Estimates only: a machine-learned model predicted what each named method would give, and no value below is a calculation or measurement. Some random noise has been added.

Estimated HSE06 | germanium containing Cr at an interstitial site attached to the Zn3V complex | trapping energy (energy released when the neutral cluster binds one more neutral interstitial) | 2.0 eV
Density functional theory with estimated HSE06 puts the total complex binding energy (summed formation energies of the neutral constituents minus that of the neutral cluster) for the vacancy-dopant cluster Ge2ZnV in silicon at about 2.8 eV.
[estimated HSE06] The trapping energy (energy released when the neutral cluster binds one more neutral interstitial) for a vacancy decorated with two Zn on adjacent substitutional sites in silicon with the F interstitial attached is about 3.5 eV.
For reference, the estimated HSE06 binding energy (cost of moving the two defects far apart, all species neutral) for an extra F atom between lattice sites with Li substituting for Ge as its nearest neighbour in germanium is 1.6 eV.
